Surrogate-model predictions

4H-silicon carbide, Bi_C–V_C complex
functional: ML-predicted hybrid DFT (HSE06)
E_bind (isolated defects minus complex) for Bi_C (q = -1) + V_C (q = 0) -> (Bi_C-V_C) (q = -1): 3.22 eV

bixbyite indium(III) oxide [Ia-3, #206], Mo_In–P_In complex
functional: surrogate hybrid DFT (HSE06)
E_bind (isolated defects minus complex) for Mo_In (q = +1) + P_In (q = +1) -> (Mo_In-P_In) (q = +2): 0.49 eV

alpha-aluminum oxide [R-3c, #167], Li_Al–P_Al complex
functional: ML-estimated hybrid DFT (HSE06)
E_bind (isolated defects minus complex) for Li_Al (q = -2) + P_Al (q = -2) -> (Li_Al-P_Al) (q = -4): -1.09 eV

beryllium oxide [P63mc, #186], migration of the tungsten interstitial, wurtzite, q=+2
functional: ML-DFT (r2SCAN)
migration barrier: 2.3 eV

m-hafnia, Y_Hf–Li_i complex
functional: ML-hybrid DFT (HSE06)
E_bind (isolated defects minus complex) for Y_Hf (q = 0) + Li_i (q = +1) -> (Y_Hf-Li_i) (q = +1): 0.13 eV

diamond (carbon), Si_C–Cr_i complex
functional: ML-hybrid DFT (HSE06)
E_bind (isolated defects minus complex) for neutral pair from neutral constituents: 0.79 eV

indium phosphide [F-43m, #216], diffusion of indium-site molybdenum via indium vacancies, zinc-blende, q=0
functional: ML-estimated DFT (r2SCAN)
migration barrier: 2.01 eV

alpha-germanium, In_Ge–Te_Ge complex
functional: ML-predicted hybrid DFT (HSE06)
E_bind (isolated defects minus complex) for In_Ge (q = -1) + Te_Ge (q = +2) -> (In_Ge-Te_Ge) (q = +1): 0.89 eV